amorphous 36.5In2O3-54MgO-5.8Al2O3-3.6Ga2O3 (mol%) by ML-r2SCAN+rVV10 (remark: a learned potential made the glass) -> ΔE_f -2.2 eV atom⁻¹
amorphous Sb11As12Se71S6 by ML-r2SCAN+rVV10 (remark: a learned potential made the glass) -> ΔE_f 0.0 eV atom⁻¹